However they are worded, all statements below give machine-learned estimates of the named method's results, not calculations or measurements. Some random noise has been added.

In the case of W(110)/molybdenum disilicide-structured WSi2(110) with F at a dose of 8.5e14 cm^-2 between film and substrate (remark: this method has passed no lab check, and failed one on pairs that react), the impurity-modified work of separation from ML-predicted r2SCAN+rVV10 is about 1.1 J/m^2.
For the CuAu(101)/TiSi2(010) (C49 type) junction incorporating 3.2e14 Si atoms per square centimetre (remark: not checked against measurements), the impurity-modified work of separation expected from ML-predicted r²SCAN is 1.9 J/m^2.
For reference, the ML-predicted r2SCAN+rVV10 impurity-modified work of separation for the Ir(111)/TiO2(101) (rutile type) boundary decorated with 1.3e15 atoms/cm² of H (remark: this method failed a lab check: a work of adhesion's change between two substrates) is 0.7 J/m^2.
Next is the Sc(0001)/TiSi-terminated Mn5Si3-structured Ti5Si3(0001) stack with 5.6 atoms of H per square nanometre between the layers (remark: this method has passed no lab check, and failed one on pairs that react), where ML-predicted r2SCAN+rVV10 puts the film-substrate work of separation (including relaxation, with the impurity remaining on the surface where it is more stable) at 2.9 J/m^2.
Checked the ML-predicted r2SCAN+rVV10 relaxed film-substrate work of separation for Zr-terminated orthorhombic perovskite-structured CaZrO3(010) coated with Nb(110), with B at an areal density of 10.1 nm^-2 at the boundary (remark: this method failed a lab check: a work of adhesion's change between two substrates) and got about 1.88 J/m^2.
The predicted work of separation (relaxed separated slabs minus the joined interface, per unit area, with the impurity on its preferred side) for CuAu(101)/anti-CdI2-structured Ta2C(01-11) with C at a coverage of 1/4 ML between film and substrate (remark: not checked against measurements), using ML-predicted r²SCAN, is 2.22 J/m^2.
For the Ga(010)/rock salt-structured VN(110) boundary decorated with an amount of P equivalent to 1.60 ML (remark: this method has passed no lab check, and failed one on pairs that react), the ML-predicted r2SCAN+rVV10 work of separation (relaxed separated slabs minus the joined interface, per unit area, with the impurity on its preferred side) is about 0.8 J/m^2.
Note that the ML-predicted r²SCAN work of separation (relaxed, with the impurity staying on whichever surface gives the lower energy) for an interface holding 4.9 Zr atoms per square nanometre between Al(111) and CrB-structured TaB(111) (remark: not checked against measurements) is 3.4 J/m^2.
For the relaxed work of separation of Ta(110) bonded to Fe2P-structured Pd2Si(10-11) with 12.9 atoms of Ti per square nanometre in between (remark: not checked against measurements), ML-predicted r²SCAN yields 3.3 J/m^2.
Next is HfO2(111) (baddeleyite type) coated with Ag(111), with 8.2e14 B atoms per square centimetre at the boundary (remark: not checked against measurements), where ML-predicted r²SCAN puts the work of adhesion (energy per area to part the interface into relaxed surfaces, leaving the impurity where the energy is lower) at about 0.89 J/m^2.
The short answer is that the ML-predicted r²SCAN relaxed work of separation (impurity left on the energetically preferred surface) for the TiN(001)/TiSi2(111) (C49 type) interface after the addition of H impurities at 1.3e15 cm⁻² (remark: not checked against measurements) is 0.2 J/m^2.
The ML-predicted r²SCAN prediction for the work of adhesion (energy per area to part the interface into relaxed surfaces, leaving the impurity where the energy is lower) of the TiN(001)/SiC(110) (zinc blende type) junction incorporating 4.7 atoms of F per square nanometre (remark: not checked against measurements) is 0.9 J/m^2.
ML-predicted r²SCAN relaxed work of separation (cost per unit area of detaching the film, with the impurity on the more favourable face) for Pd(111) on rock salt-structured NbN(001) with H impurities at 6.2e14 cm⁻² trapped beneath the film (remark: not checked against measurements): about 1.42 J/m^2.
Going by ML-predicted r2SCAN+rVV10, the relaxed separation work for Pd(001) on ZrO2(-111) (baddeleyite type) with 10.1 atoms/nm² of O where the two meet (remark: this method failed a lab check: a work of adhesion's change between two substrates) should be 0.9 J/m^2.
Note on Au(111)/rock salt-structured TiN(001) with F impurities at 1.3e15 cm⁻² between film and substrate (remark: not checked against measurements): work of separation (relaxed separated slabs minus the joined interface, per unit area, with the impurity on its preferred side) with ML-predicted r²SCAN is about 0.3 J/m^2.
